Estimated by a model fitted to DFT

ML-estimated r²SCAN+rVV10 predicts that CrSi2-type NbGe2 (0001) covered by hexagonal Dy (0001) has a work of separation of 3.2 J/m².
ML-estimated r²SCAN+rVV10 predicts that hexagonal Ti3Se4 (11-20) covered by hexagonal Dy (10-10) has a work of separation of 2 J/m².
ML-estimated r²SCAN+rVV10 gives orthorhombic SnS (100) covered by orthorhombic CaBr2 (100) a work of separation of 0.2 J/m².
ML-estimated r²SCAN+rVV10 gives Si-terminated Mo5Si3 (110) with a Cu (001) overlayer (remark: this method has passed no lab check, and failed one on pairs that react) a work of separation of 3.2 J/m².
ML-estimated r²SCAN+rVV10 predicts that tetragonal Mo2N (001) covered by NaCl-type GdSb (100) has a work of separation of 2.7 J/m².
ML-estimated r²SCAN+rVV10 predicts that cubic MgAu (100) covered by cubic MgPd (111) has a work of separation of 2.5 J/m².
ML-estimated r²SCAN+rVV10 gives monoclinic Cu2SiS3 (010) covered by tetragonal NbPd3 (101) (remark: this method failed a lab check: work of separation) a work of separation of 2.6 J/m².
ML-estimated r²SCAN+rVV10 gives cubic Cu3NbS4 (100) covered by cubic Laves phase LuIr2 (100) (remark: this method failed a lab check: work of separation) a work of separation of 2.1 J/m².
ML-estimated r²SCAN+rVV10 predicts that tetragonal Ba2SnO4 (001) covered by tetragonal TaTe4 (100) (remark: this method failed a lab check: work of separation) has a work of separation of 0.4 J/m².
ML-estimated r²SCAN+rVV10 gives monoclinic SrAl4O7 (001) covered by TaN (10-10) (P-62m) (remark: this method failed a lab check: work of separation) a work of separation of 2.3 J/m².
ML-estimated r²SCAN+rVV10 predicts that wurtz-stannite AgCd2GaS4 (100) covered by cubic MgPd (110) (remark: this method failed a lab check: work of separation) has a work of separation of 1.3 J/m².
ML-estimated r²SCAN+rVV10 gives cubic SrF2 (110) covered by CsCl-type HoRh (111) (remark: this method failed a lab check: work of separation) a work of separation of 1 J/m².
ML-estimated r²SCAN+rVV10 predicts that Pm-3m TiRe(100) on C2/m Lu2Si2O7(110) (remark: this method failed a lab check: work of separation) has a work of separation of 1.5 J/m².
ML-estimated r²SCAN+rVV10 gives cubic ZrRu (100) covered by tetragonal TaP (101) a work of separation of 4.5 J/m².
ML-estimated r²SCAN+rVV10 predicts that P63/mmc Ru(0001) on Pm-3m LaZn(111) has a work of separation of 3.3 J/m².
ML-estimated r²SCAN+rVV10 predicts that α-silicon nitride-structured Si3N4 (10−10) with a Cu (001) overlayer (remark: this method failed its lab check) has a work of separation of 2.3 J/m².
ML-estimated r²SCAN+rVV10 gives orthorhombic Zr3AlN (001) covered by orthorhombic YGe (010) a work of separation of 2.6 J/m².
ML-estimated r²SCAN+rVV10 gives rhombohedral RbYS2 (10-14) covered by tetragonal Mo2N (101) (remark: this method failed a lab check: work of separation) a work of separation of 1.7 J/m².
ML-estimated r²SCAN+rVV10 gives cubic GeTe (100) covered by cubic Laves phase LuIr2 (100) (remark: this method failed a lab check: work of separation) a work of separation of 2.7 J/m².
ML-estimated r²SCAN+rVV10 gives Si-terminated RuSi (111) with a Co (0001) overlayer (remark: this method has passed no lab check, and failed one on pairs that react) a work of separation of 3.8 J/m².
ML-estimated r²SCAN+rVV10 predicts that rhombohedral CuInO2 (01-12) covered by tetragonal Zr2Ni (110) (remark: this method failed a lab check: work of separation) has a work of separation of 3.5 J/m².
ML-estimated r²SCAN+rVV10 predicts that Fd-3m LuIr2(110) on Immm Ti3B4(001) has a work of separation of 4.6 J/m².
ML-estimated r²SCAN+rVV10 predicts that monoclinic Te2O5 (100) covered by cubic InSb (111)A has a work of separation of 1.6 J/m².
ML-estimated r²SCAN+rVV10 gives R-3m SrCN2(01-12) on R-3m RbSmO2(10-14) a work of separation of 0.7 J/m².